Throughout this document, values are a machine-learned model's estimates of what the named functional would produce, not calculations or measurements. Some random noise has been added.

In this work, the association energy for neutral pair from neutral constituents (> 0 is attractive) for a F–Ga defect pair (Fᵢ–Ga_Si) in zincblende Si₀.₅Ge₀.₅ (ordered alloy) at the surrogate HSE06 level is about 0.9 eV.
The table lists the surrogate HSE06 complex binding energy (neutral pair from neutral constituents, positive means attraction) for a pair made of Cu in an interstitial position and a substitutional F dopant in diamond cubic Si (Fd-3m) as 2.1 eV.
The surrogate HSE06 number for the interstitial-to-cluster binding energy of one S atom in an interstitial position bound to a vacancy whose nearest neighbours include four Bi in Si (remark: all defects neutral) is about 0.01 eV.
The binding energy of the added interstitial obtained with surrogate HSE06 for B at an interstitial site attached to the vacancy-centred Zn3V cluster in Ge (remark: all defects neutral) is 3.2 eV.
What does surrogate HSE06 give for the sequential binding energy (energy with which the preformed neutral cluster holds one further neutral interstitial) of the Ag_i defect added to the dopant-decorated vacancy Zn4V in silicon? 2.90 eV.
For La on Ge's site next to interstitial Cu in zinc-blende SiGe (F-43m, an ordered alloy), we find the surrogate HSE06 binding energy of the complex for neutral pair from neutral constituents (isolated defects minus complex) to be about 2.52 eV.
Here the pairing energy for neutral defects (energy released on pairing) for the complex formed by Zn on the Si site and O on the Si site in zincblende Si0.5Ge0.5 (F-43m, an ordered alloy) is given by surrogate HSE06 as 1.6 eV.
Within surrogate HSE06, the binding energy Eb (neutral pair from neutral constituents, positive means attraction) for Y_{Si}-Se_{Si} in Si-I comes to 2.40 eV.
Estimated binding energy of the complex (neutral defects, energy cost of separating the pair) for Se on Ge's site next to Zn on Ge's site in diamond-cubic Ge (Fd-3m) (surrogate HSE06): about 2.03 eV.
Checked the surrogate HSE06 pair binding energy (neutral defects, energy released on pairing) for F on Si's site next to Mn on Si's site in diamond cubic Si (Fd-3m) and got 2.14 eV.
Surrogate HSE06 | the F_i defect added to a vacancy decorated with four P on adjacent substitutional sites in diamond-cubic Ge (Fd-3m) (remark: all defects neutral) | interstitial trapping energy | about 1.1 eV
Evaluating the complex binding energy for neutral pair from neutral constituents (> 0 is attractive) for a Sr atom occupying a Ge lattice site paired with a Cr atom occupying a Si lattice site in zinc blende SiGe (alloy in an ordered configuration) with surrogate HSE06 gives 2.4 eV.
According to surrogate HSE06, the binding energy (positive if they attract) (between neutral defects) for the Sr-Nb pair (Sr(Ge)–Nb(Ge)) in diamond-cubic Ge equals 3.06 eV.
The short answer is that the surrogate HSE06 binding energy (energy cost of separating the pair) for neutral defects for the (Be(Ge)–H(i)) defect complex in zinc-blende SiGe (ordered arrangement of the alloy atoms) is 1.8 eV.
